a-Si₀.₇Y₀.₃O₁.₈₅ on a 1L WS₂ substrate; ML-r2SCAN with hybrid band edges (remark: a learned potential made the glass; this method failed a lab check); conduction-band offset ΔEc (insulator relative to the semiconductor): 2.42 eV
a-Ti₀.₉B₀.₁O₀.₇₈N₀.₇₈ on a 4H-SiC substrate; ML-r2SCAN with hybrid band edges (remark: a learned potential made the glass; this method failed a lab check); conduction-band offset ΔEc (insulator relative to the semiconductor): -0.79 eV
a-Ba₀.₈Ti₀.₂O₁.₂ on a Si substrate; ML-r2SCAN with hybrid band edges (remark: a learned potential made the glass; this method failed a lab check); conduction-band offset ΔEc (insulator relative to the semiconductor): 1.14 eV
a-Si₀.₇Hf₀.₃O₁.₇₁N₀.₁₉ on a GaN substrate; ML-r2SCAN with hybrid band edges (remark: a learned potential made the glass; this method failed a lab check); conduction-band offset ΔEc (insulator relative to the semiconductor): 3.19 eV
amorphous Ho1O0.6In0.6 on monolayer WSe2; ML-r2SCAN with hybrid band edges (remark: a learned potential made the glass; this method failed a lab check; 4f levels left out); conduction-band offset ΔEc (insulator relative to the semiconductor): 1.56 eV
a-Hf₀.₈Ge₀.₂O₂ on a GaN substrate; ML-r2SCAN with hybrid band edges (remark: a learned potential made the glass; this method failed a lab check); conduction-band offset ΔEc (insulator relative to the semiconductor): 1.86 eV
a-Si₀.₆Ga₀.₄O₁.₈ on a Si₃Ge substrate; ML-r2SCAN with hybrid band edges (remark: a learned potential made the glass; this method failed a lab check); conduction-band offset ΔEc (insulator relative to the semiconductor): 1.58 eV
a-Sc₀.₇Si₀.₃O₁.₆₅ on a SiGe₃ substrate; ML-r2SCAN with hybrid band edges (remark: a learned potential made the glass; this method failed a lab check); conduction-band offset ΔEc (insulator relative to the semiconductor): 2.80 eV
a-Mg₀.₈Nb₀.₂O₁.₁₁N₀.₁₂ on a SiGe substrate; ML-r2SCAN with hybrid band edges (remark: a learned potential made the glass; this method failed a lab check); conduction-band offset ΔEc (insulator relative to the semiconductor): 1.57 eV
a-Hf₀.₆Ta₀.₄O₁.₃₄N₀.₅₇ on a GaN substrate; ML-r2SCAN with hybrid band edges (remark: a learned potential made the glass; this method failed a lab check); conduction-band offset ΔEc (insulator relative to the semiconductor): 0.77 eV
a-InHoO₃ on a GaN substrate; ML-r2SCAN with hybrid band edges (remark: a learned potential made the glass; this method failed a lab check; 4f levels left out); conduction-band offset ΔEc (insulator relative to the semiconductor): -0.56 eV
a-ErLaO₃ on a 4H-SiC substrate; ML-r2SCAN with hybrid band edges (remark: a learned potential made the glass; this method failed a lab check; 4f levels left out); conduction-band offset ΔEc (insulator relative to the semiconductor): 0.00 eV
a-Nd₀.₈Zr₀.₂O₁.₆ on a 4H-SiC substrate; ML-r2SCAN with hybrid band edges (remark: a learned potential made the glass; this method failed a lab check; 4f levels left out); conduction-band offset ΔEc (insulator relative to the semiconductor): -0.02 eV
a-Hf₂Nb₂O₉ on a GaSb substrate; ML-r2SCAN with hybrid band edges (remark: a learned potential made the glass; this method failed a lab check); conduction-band offset ΔEc (insulator relative to the semiconductor): 1.18 eV
a-Ho₀.₈Zr₀.₂O₁.₃₇N₀.₁₅ on a 3C-SiC substrate; ML-r2SCAN with hybrid band edges (remark: a learned potential made the glass; this method failed a lab check; 4f levels left out); conduction-band offset ΔEc (insulator relative to the semiconductor): 2.39 eV
a-Hf₀.₆Zr₀.₄O₂ on a 1L WS₂ substrate; ML-r2SCAN with hybrid band edges (remark: a learned potential made the glass; this method failed a lab check); conduction-band offset ΔEc (insulator relative to the semiconductor): 1.68 eV
a-Sr₀.₆Ti₀.₄O₁.₄ on a GaN substrate; ML-r2SCAN with hybrid band edges (remark: a learned potential made the glass; this method failed a lab check); conduction-band offset ΔEc (insulator relative to the semiconductor): 1.79 eV
a-Hf₀.₆Y₀.₄O₁.₁N₀.₄₇ on a GaN substrate; ML-r2SCAN with hybrid band edges (remark: a learned potential made the glass; this method failed a lab check); conduction-band offset ΔEc (insulator relative to the semiconductor): 1.16 eV
a-Ti₀.₉Sr₀.₁O₁.₉ on a Ge substrate; ML-r2SCAN with hybrid band edges (remark: a learned potential made the glass; this method failed a lab check); conduction-band offset ΔEc (insulator relative to the semiconductor): 1.28 eV
a-Al₀.₈B₀.₂O₁.₂₉N₀.₁₄ on a GaN substrate; ML-r2SCAN with hybrid band edges (remark: a learned potential made the glass; this method failed a lab check); conduction-band offset ΔEc (insulator relative to the semiconductor): 2.89 eV
amorphous Zr3N4 on 4H-SiC; ML-r2SCAN with hybrid band edges (remark: a learned potential made the glass; this method failed a lab check); conduction-band offset ΔEc (insulator relative to the semiconductor): -0.73 eV
a-Pt₀.₇Al₀.₃O₁.₈₅ on a 4H-SiC substrate; ML-r2SCAN with hybrid band edges (remark: a learned potential made the glass; this method failed a lab check); conduction-band offset ΔEc (insulator relative to the semiconductor): 0.34 eV
amorphous PLuO4 on InGaAs2; ML-r2SCAN with hybrid band edges (remark: a learned potential made the glass; this method failed a lab check); conduction-band offset ΔEc (insulator relative to the semiconductor): 4.22 eV
a-HfO₁.₇₁N₀.₁₉ on an InAlAs₂ substrate; ML-r2SCAN with hybrid band edges (remark: a learned potential made the glass; this method failed a lab check); conduction-band offset ΔEc (insulator relative to the semiconductor): 1.66 eV
amorphous Tb0.9Be0.1O1.45 on GaN; ML-r2SCAN with hybrid band edges (remark: a learned potential made the glass; this method failed a lab check; 4f levels left out); conduction-band offset ΔEc (insulator relative to the semiconductor): 1.36 eV
a-B₀.₆Sm₀.₄O₁.₅ on an InP substrate; ML-r2SCAN with hybrid band edges (remark: a learned potential made the glass; this method failed a lab check; 4f levels left out); conduction-band offset ΔEc (insulator relative to the semiconductor): 3.49 eV
a-AlNbO₄ on a 1L MoS₂ substrate; ML-r2SCAN with hybrid band edges (remark: a learned potential made the glass; this method failed a lab check); conduction-band offset ΔEc (insulator relative to the semiconductor): 0.99 eV
amorphous Al0.6Ta0.4O1.9 on Si; ML-r2SCAN with hybrid band edges (remark: a learned potential made the glass; this method failed a lab check); conduction-band offset ΔEc (insulator relative to the semiconductor): 1.02 eV
a-Be₀.₅Zr₀.₅O₁.₀₉N₀.₂₇ on a GaN substrate; ML-r2SCAN with hybrid band edges (remark: a learned potential made the glass; this method failed a lab check); conduction-band offset ΔEc (insulator relative to the semiconductor): 1.21 eV
a-Lu₀.₇Sn₀.₃O₁.₆₅ on a 4H-SiC substrate; ML-r2SCAN with hybrid band edges (remark: a learned potential made the glass; this method failed a lab check); conduction-band offset ΔEc (insulator relative to the semiconductor): -0.72 eV
a-Ge₀.₆Hf₀.₄O₁.₂₂N₀.₅₂ on a 1L WS₂ substrate; ML-r2SCAN with hybrid band edges (remark: a learned potential made the glass; this method failed a lab check); conduction-band offset ΔEc (insulator relative to the semiconductor): 0.84 eV
a-La₀.₆P₀.₄O₁.₁₆N₀.₅ on a 1L WSe₂ substrate; ML-r2SCAN with hybrid band edges (remark: a learned potential made the glass; this method failed a lab check); conduction-band offset ΔEc (insulator relative to the semiconductor): 2.57 eV